Predictions of a model fitted to DFT for possibly hypothetical materials

When SnGeSbPd2Pb in P21/c is calculated with ML-DFT-r2SCAN, the intrinsic resistivity at 300 K is 37.8 μΩ·cm.

When Ca<sub>3</sub>Rh<sub>8</sub>B<sub>6</sub> in Fmmm, #69 is calculated with ML-DFT-r2SCAN, the intrinsic resistivity at 300 K is 24.3 μΩ·cm.

When SrPtGe<sub>3</sub> in I4mm, #107 is calculated with ML-DFT-r2SCAN, the intrinsic resistivity at 300 K is 21.2 μΩ·cm.

We ran ML-DFT-r2SCAN on ScZrC<sub>2</sub> in P4/mmm, #123 and found that its intrinsic resistivity at 300 K is 11.4 μΩ·cm.

When TmNi4B in P6/mmm is calculated with ML-DFT-r2SCAN, the intrinsic resistivity at 300 K is 17.6 μΩ·cm.

We ran ML-DFT-r2SCAN on Ce<sub>5</sub>Sc<sub>2</sub>Si<sub>6</sub>Sn<sub>3</sub> in Cmcm, #63 and found that its intrinsic resistivity at 300 K is 99 μΩ·cm.

We ran ML-DFT-r2SCAN on Cr<sub>2</sub>CS<sub>2</sub> in P-3m1, #164 and found that its intrinsic resistivity at 300 K is 74 μΩ·cm.

When TaCu<sub>3</sub> in I4/mmm, #139 is calculated with ML-DFT-r2SCAN, the intrinsic resistivity at 300 K is 15.8 μΩ·cm.

When Li<sub>2</sub>Zr<sub>6</sub>S<sub>7</sub> in R-3m, #166 is calculated with ML-DFT-r2SCAN, the intrinsic resistivity at 300 K is 81 μΩ·cm.

When ScIr<sub>3</sub>B in Pm-3m, #221 is calculated with ML-DFT-r2SCAN, the intrinsic resistivity at 300 K is 27.1 μΩ·cm.

When Ba<sub>3</sub>LaSn<sub>12</sub>Ru<sub>4</sub> in I-4, #82 is calculated with ML-DFT-r2SCAN, the intrinsic resistivity at 300 K is 179 μΩ·cm.

We ran ML-DFT-r2SCAN on Ho<sub>3</sub>Cu<sub>10</sub>Sb<sub>4</sub>Au<sub>3</sub> in Pm, #6 and found that its intrinsic resistivity at 300 K is 40.5 μΩ·cm.

We ran ML-DFT-r2SCAN on Nb6RuAl in Pm-3 and found that its intrinsic resistivity at 300 K is 49 μΩ·cm.

We ran ML-DFT-r2SCAN on Cd<sub>3</sub>AsTe<sub>2</sub> in Cmc2<sub>1</sub>, #36 and found that its intrinsic resistivity at 300 K is 84 μΩ·cm.

We ran ML-DFT-r2SCAN on Ca2Pt in Pmmn and found that its intrinsic resistivity at 300 K is 19.5 μΩ·cm.

When Zr<sub>4</sub>Co<sub>3</sub>Si in Pm, #6 is calculated with ML-PBEsol with spin–orbit coupling, the intrinsic resistivity at 300 K is 119 μΩ·cm.

When BRu2C in Cm is calculated with ML-PBEsol with spin–orbit coupling, the intrinsic resistivity at 300 K is 21.4 μΩ·cm.

When YSb in Fm-3m is calculated with ML-PBEsol with spin–orbit coupling, the intrinsic resistivity at 300 K is 21.4 μΩ·cm.

We ran ML-DFT-r2SCAN on LaNi<sub>2</sub>Mg<sub>2</sub> in I4/mmm, #139 and found that its intrinsic resistivity at 300 K is 21.7 μΩ·cm.

When Fe<sub>2</sub>NiMo<sub>3</sub>N<sub>6</sub> in P-43m, #215 is calculated with ML-DFT-r2SCAN, the intrinsic resistivity at 300 K is 72 μΩ·cm.

When Zr<sub>3</sub>WN<sub>4</sub> in Pm-3m, #221 is calculated with ML-DFT-r2SCAN, the intrinsic resistivity at 300 K is 27.3 μΩ·cm.

We ran ML-DFT-r2SCAN on ScSb in Fm-3m, #225 and found that its intrinsic resistivity at 300 K is 17.5 μΩ·cm.

We ran ML-DFT-r2SCAN on Nd<sub>2</sub>YCdCu<sub>2</sub>Ge<sub>3</sub> in P6<sub>3</sub>/mmc, #194 and found that its intrinsic resistivity at 300 K is 50 μΩ·cm.

We ran ML-DFT-r2SCAN on YPtGa in I41md and found that its intrinsic resistivity at 300 K is 47 μΩ·cm.